formula & theory & remark & electron barrier [eV] \\
\hline
Ca2In on diamond(001) & ML-r2SCAN with HSE06 band edges & this method failed a lab check & 4.44 \\